Properties predicted by machine learning for known or invented materials (not first-principles results)

Within ML-r2SCAN+U, a neutral oxygen-site vacancy in triclinic Ca4Zn3FeSi8O24 (space group P1) is found to have a total magnetic moment difference (cell with one vacancy minus perfect cell) of 0.00 μB.
Within ML-r2SCAN meta-GGA, a neutral copper-site vacancy in cubic SmCu4Pd intermetallic (space group F-43m) (remark: 4f moments left out) is found to have a total magnetic moment difference (cell with one vacancy minus perfect cell) of 0.00 μB.
Within ML-r2SCAN+rVV10, a neutral selenium-site vacancy in monoclinic Ge3SbSe6 (space group P21/m) is found to have a total magnetic moment difference (cell with one vacancy minus perfect cell) of 0.00 μB.
A neutral magnesium-site vacancy in hexagonal magnesium palladium antimonide MgPd3Sb2 (space group P6/mmm) was studied in ML-GGA-PBEsol, where its total magnetic moment difference (cell with one vacancy minus perfect cell) equals 0.00 μB.
A neutral tungsten-site vacancy in hexagonal Be3ReW3 intermetallic (space group P-6m2) was studied in ML-r2SCAN meta-GGA, where its total magnetic moment difference (cell with one vacancy minus perfect cell) equals 0.00 μB.
A neutral oxygen-site vacancy in trigonal Ca10(O2)(PO4)6 (space group P-3) was studied in ML-r2SCAN meta-GGA, where its total magnetic moment difference (cell with one vacancy minus perfect cell) equals -0.03 μB.
A neutral As vacancy in NaGe2As3 (space group Cmc21) was studied in ML-r2SCAN meta-GGA, where its total magnetic moment difference (cell with one vacancy minus perfect cell) equals 0.69 μB.
Within ML-r2SCAN meta-GGA, a neutral S vacancy in KNa13Ra7Ba14Hg7Sb14S14 (space group P3) is found to have a total magnetic moment difference (cell with one vacancy minus perfect cell) of 0.00 μB.